Rough figures, taken from calculations and perturbed at random

1. α-quartz SiO2, Ge on Si's site next to interstitial O: approximate HSE06 reaction energy gain for Ge_Si(0) + O_i(+1) + h⁺ → Ge_Si–O_i(+2) 0.69 eV
2. zinc-blende CdTe, As_Te-Ga_Cd complex: approximate HSE06 (remark: the host may rearrange around As_Te(+1)) complex binding energy with E_F at the valence band's top 0.38 eV
3. monoclinic ZrO2 [P21/c], Mg_Zr-Y_Zr pair: approximate HSE06 (remark: the host may rearrange around Mg_Zr–Y_Zr(+1); the host may rearrange around Mg_Zr(+1)) binding energy (positive if they attract) (Mg_Zr(+1) + Y_Zr(0) → Mg_Zr–Y_Zr(+1)) 1.03 eV
4. wurtzite AlN, Mn_Al substitution: approximate HSE06 transition level above valence band (+2/+1) 0.51 eV
5. rutile TiO2, F on interstitial sites in charge state -1: approximate HSE06 (remark: In r2SCAN a form with the displaced host atom further from the guest, or the host further rearranged, lies up to 0.2 eV below the lowest compact form) long-range migration barrier (along [0 0 1]) 0.08 eV
6. diamond cubic Si [Fd-3m], Si vacancy next to an extra, interstitial F atom: approximate HSE06 (remark: the host may rearrange around v_Si(-2)) binding energy (Fermi level at the conduction band's bottom) 1.84 eV
7. α-Al2O3, C-on-O substitution in the first coordination shell of Cl substituting for O: approximate HSE06 (remark: the host may rearrange around C_O–Cl_O(+3)) +3/+1 ionization level above the VBM 1.96 eV
8. GeO2, interstitially diffusing Zr carrying total charge +4, α-quartz: approximate HSE06 kinetic barrier to long-range diffusion (along [0 0 1]) 1.23 eV
9. ZnTe [F-43m], Cl atom occupying a Te site paired with a N_Te substitution: approximate HSE06 binding energy (positive if they attract) (Fermi level at the valence band's top) 0.49 eV
10. hafnon, HfSiO4, complex of the O monovacancy and a vacancy on the O sublattice at nearest-neighbour separation: approximate HSE06 transition level above valence band (+2/+1) 3.75 eV
11. cubic BN, 1NN complex of the B vacancy with one H atom in an interstitial position: approximate HSE06 association energy for v_B(-2) + H_i(+1) → v_B–H_i(-1) 6.93 eV
12. beta-SiC, B in place of one C atom: approximate HSE06 E(0/-1) − E_VBM 0.91 eV
13. monoclinic HfO2, sulfur in place of one oxygen atom paired with interstitial copper: approximate HSE06 (remark: a level of S_O–Cu_i may be missing) binding energy associated with S_O(0) + Cu_i(+1) → S_O–Cu_i(+1) 0.96 eV
14. CoSi2 [Fm-3m], migration of interstitial C, fluorite-type: approximate r2SCAN (remark: The final single points moved r2SCAN's barrier by -0.31 eV, so it depends on the k-points, or on which electronic state a run finds; In r2SCAN a form with the displaced host atom further from the guest, or the host further rearranged, lies up to 0.5 eV below the lowest compact form) hopping barrier for long-range diffusion (at least along [0 1 1]) 0.83 eV
15. bixbyite Sc2O3, Zr occupying one Sc site and a vacancy left by a missing O atom side by side: approximate HSE06 binding energy (positive if they attract) (Zr_Sc(-1) + v_O(0) → Zr_Sc–v_O(-1)) 0.47 eV
16. HfZrO4 [Pc], N_O-Ta_Hf pair, an ordered alloy: approximate HSE06 binding energy for all-neutral constituents 2.98 eV